single-layer GaTe supported on Os(0001) was studied in ML-r²SCAN+rVV10 with HSE06 band edges (remark: this method failed a lab check), where its electron Schottky barrier equals 0.7 eV. Within ML-r²SCAN+rVV10 with HSE06 band edges, single-layer PtSe2 supported on CuZn(110) (remark: this method failed a lab check) is found to have an electron Schottky barrier of 0.9 eV. Within ML-r²SCAN+rVV10 with HSE06 band edges, single-layer Sb2Te3 supported on Sc(0001) (remark: this method failed a lab check) is found to have an electron Schottky barrier of -0.2 eV. monolayer GeS on NbS2 was studied in ML-r²SCAN+rVV10 with HSE06 band edges (remark: this method failed a lab check), where its electron Schottky barrier equals 2.2 eV.